Q: What does ML-r2SCAN give for Y2FeRh3 intermetallic [P6_3/mmc]?
A: The predicted electronic band gap is 0.00 eV.

Task: estimate the ML-r2SCAN with HSE06 band edges result for interstitial H in Sr2CaMoO6 [P21/c] (remark: further charges may be stable).
Answer: (+/0) charge transition level above the VBM 3.18 eV

Task: estimate the ML-r2SCAN result for a-ZrO2 with a crystalline HfTaC2 overlayer (remark: a learned potential made the glass).
Answer: unrelaxed work of separation 2.17 J m-2

Q: What does an ML model of the study of adsorption in HSE06 (starting from r2SCAN's structures) give for the (100) surface plane of Sc2PdAl intermetallic [P4/mmm]?
A: The adsorption energy E_ads of OH calculated with the HSE06 hybrid functional is -2.38 eV.

Q: What does ML-r2SCAN with HSE06 band edges give for dinickel silicide deposited on H-terminated diamond(110) (remark: this method failed a lab check)?
A: The n-SBH is 4.91 eV.

Task: estimate the ML-r2SCAN result for the (221) surface plane of molybdenum gallium nitride Mo3Ga2N [P4_132].
Answer: γ_surf 1.76 J m-2

Task: estimate the ML-r2SCAN+U and HSE06 result for As2CoLaO8Pb [P-1].
Answer: static dielectric constant κ 16.4

Task: estimate the ML-r2SCAN result for As7N12Zr2 [P-6].
Answer: predicted electronic band gap 0.00 eV